formula	method	work of adhesion W_adh for rigid separation [J m-2]
monolayer arsenene on an Au(110) electrode	ML-r2SCAN+rVV10	1.00
monolayer PtTe2 on a Mo(111) electrode	ML-r2SCAN+rVV10	2.62
monolayer h-BN on a Cd(0001) electrode	ML-r2SCAN+rVV10	0.32
monolayer GeSe on a Rh(111) electrode	ML-r2SCAN+rVV10	2.42